At the ML-r²SCAN level, LaFe6Ge6 (space group Immm) shows a ρ × λ (worst axis) of 43 ×10⁻¹⁶ Ω m².

At the ML-r²SCAN level, Ba8Al2Sn3PtAu10 (space group P4mm) shows a ρ × λ (worst axis) of 89 ×10⁻¹⁶ Ω m².

According to ML-r2SCAN+U, ScReO4 (space group C2/m) has a ρ × λ (worst axis) of 230 ×10⁻¹⁶ Ω m².

At the ML-r²SCAN level, Y3PdPt2Al2Sn (space group Amm2) shows a ρ × λ (worst axis) of 29 ×10⁻¹⁶ Ω m².

At the ML-r²SCAN level, LaPtSn (space group I4_1md) shows a ρ × λ (worst axis) of 30 ×10⁻¹⁶ Ω m².

At the ML-r2SCAN+rVV10 level, Zr2CS2 (space group R-3m) shows a ρ × λ (worst axis) of 259 ×10⁻¹⁶ Ω m².

According to ML-r²SCAN, ZrTi2Nb (space group P2/m) has a ρ × λ (worst axis) of 18 ×10⁻¹⁶ Ω m².

According to ML-r²SCAN, Ni8Zn2As (space group C2/m) has a ρ × λ (worst axis) of 14 ×10⁻¹⁶ Ω m².

According to ML-r²SCAN, Co7Sb3 (space group C2/m) has a ρ × λ (worst axis) of 23 ×10⁻¹⁶ Ω m².

According to ML-r²SCAN, TiIrCu (space group Pnma) has a ρ × λ (worst axis) of 22 ×10⁻¹⁶ Ω m².

According to ML-r²SCAN, Cr2NiCo2 (space group C2/m) has a ρ × λ (worst axis) of 24 ×10⁻¹⁶ Ω m².

At the ML-r²SCAN level, Sr2Co3GaGe4 (space group P-4m2) shows a ρ × λ (worst axis) of 61 ×10⁻¹⁶ Ω m².

At the ML-r²SCAN level, Y2ZrCo (space group Pmna) shows a ρ × λ (worst axis) of 37 ×10⁻¹⁶ Ω m².

According to ML-r²SCAN, LiZrS2 (space group R-3m) has a ρ × λ (worst axis) of 78 ×10⁻¹⁶ Ω m².

At the ML-r²SCAN level, Mg4TaCo4Ag2Au9 (space group P2_1/c) shows a ρ × λ (worst axis) of 30 ×10⁻¹⁶ Ω m².

At the ML-r²SCAN level, Ca2Ru3P4 (space group P-4m2) shows a ρ × λ (worst axis) of 36 ×10⁻¹⁶ Ω m².

At the ML-r²SCAN level, Pt2AgIn3 (space group P4/mmm) shows a ρ × λ (worst axis) of 15 ×10⁻¹⁶ Ω m².

At the ML-r²SCAN level, Ba2MgAu6Ga (space group R-3m) shows a ρ × λ (worst axis) of 32 ×10⁻¹⁶ Ω m².

According to ML-r²SCAN, AgCu5Mg6 (space group C2/m) has a ρ × λ (worst axis) of 10 ×10⁻¹⁶ Ω m².

At the ML-r²SCAN level, CaNi4B4 (space group P4_2/n) shows a ρ × λ (worst axis) of 18 ×10⁻¹⁶ Ω m².

At the ML-r²SCAN level, BaPtGa6 (space group P4/mmm) shows a ρ × λ (worst axis) of 33 ×10⁻¹⁶ Ω m².

At the ML-r²SCAN level, Zn6Al (space group P4/nbm) shows a ρ × λ (worst axis) of 11 ×10⁻¹⁶ Ω m².

According to ML-r²SCAN, Ca2Ni6P3PtRh5 (space group P-4) has a ρ × λ (worst axis) of 24 ×10⁻¹⁶ Ω m².

According to ML-r²SCAN, TbCu2Au2 (space group I4/mmm) has a ρ × λ (worst axis) of 14 ×10⁻¹⁶ Ω m².

According to ML-r²SCAN, Mn6RhAu (space group I4/mmm) has a ρ × λ (worst axis) of 28 ×10⁻¹⁶ Ω m².

According to ML-r²SCAN, Mo9Ni7As6 (space group P-1) has a ρ × λ (worst axis) of 33 ×10⁻¹⁶ Ω m².

According to ML-r²SCAN, Ta4Zn5Co2Ru8Pt (space group P-62m) has a ρ × λ (worst axis) of 32 ×10⁻¹⁶ Ω m².

According to ML-r²SCAN, La3Pt13B2 (space group P6/mmm) has a ρ × λ (worst axis) of 25 ×10⁻¹⁶ Ω m².

At the ML-r²SCAN level, Zr4Ti4Zn3Ni3Ag (space group R-3) shows a ρ × λ (worst axis) of 36 ×10⁻¹⁶ Ω m².

According to ML-r²SCAN, HfTi2Mn2AgPd11 (space group P4/mmm) has a ρ × λ (worst axis) of 37 ×10⁻¹⁶ Ω m².

According to ML-r²SCAN, Ca6PtAu5 (space group Cmmm) has a ρ × λ (worst axis) of 11 ×10⁻¹⁶ Ω m².

At the ML-r²SCAN level, ZrPdAu (space group I4mm) shows a ρ × λ (worst axis) of 17 ×10⁻¹⁶ Ω m².